Surrogate-model predictions for materials that may not exist

ML-r²SCAN+rVV10 run on triclinic C8H18N12 (No. 2) finished: longitudinal sound velocity = 4.4 km/s
ML-r²SCAN+U run on monoclinic Y2Po2O7 (No. 6) finished: vibrational free energy F_vib at T = 298 K = 21 meV/atom
ML-r²SCAN+rVV10 shifted to the HSE06 gap run on monoclinic Na2HgSnS4 (No. 5) finished: Δn(589 nm) = 0.23
ML-DFT (r2SCAN) run on LaAuZn2Pb (I4mm) finished: smallest eigenvalue of the unscreened plasma frequency tensor = 4.3 eV
ML-r²SCAN+U+rVV10 shifted to the HSE06 gap run on monoclinic MgTi2I6 (No. 12) finished: constringence = 15
ML-DFT (r2SCAN) run on CaHfCu3 (Cmcm) finished: interband ε_2 at 1.5 eV = 24
ML-DFT (r2SCAN) run on orthorhombic La2Pd4Pt3 (No. 69) finished: C66 = 47 GPa
ML-r²SCAN shifted to the HSE06 gap run on orthorhombic Ba5Na10Si5Se8S12 (No. 23) finished: index of refraction along c at a wavelength of 589 nm = 2.2